# Properties predicted by machine learning (not calculations)

ML-r2SCAN+U run on NiPtCrO6 (space group P-31c) finished: spin polarisation of current = -67 %
ML-r2SCAN run on Zr4NbC5 (space group I4/mmm) finished: Young's modulus = 448 GPa
ML-r2SCAN run on CaPt2GaGe (space group P4/m) finished: interband ε2 (5 eV) = 6.3
ML-r2SCAN run on MnCrAl2 (space group P4/mmm) finished: magnon bandwidth = 418 meV
ML-r2SCAN run on ScRuIr5SnB (space group Imm2) finished: Young's modulus = 344 GPa
ML-r2SCAN run on La3Ag4Si2 (space group C2/m) finished: interband ε2 (1.5 eV) = 23
ML-r2SCAN+rVV10 shifted to the HSE06 gap run on Ca3BrCl5 (space group Cmmm) finished: refractive index at long wavelengths = 1.7
ML-r2SCAN+U run on V9Cr4InN4O21 (space group I4_1/a) finished: estimated gap slope with log volume = 0.8 eV
ML-r2SCAN+rVV10 run on CoTaS4 (space group C2/m) finished: mean interband ε2 from 800 to 2500 nm = 5
ML-r2SCAN run on CH4BaN6O4 (space group P-1) finished: mean longitudinal polar phonon = 36 meV
ML-r2SCAN, against HSE06's band edges run on GeNb2O6 (space group C2/c), Y replacing Nb (Y_{Nb}) finished: defect's deepest level, from the nearer band edge = 1.1 eV
ML-r2SCAN with HSE06 band edges run on Ba2VN3 (space group Cmce), C on N's site, in the growth that favours it most (remark: further charges may be stable) finished: formation energy with Fermi level at valence band top (charge +1) = 1.0 eV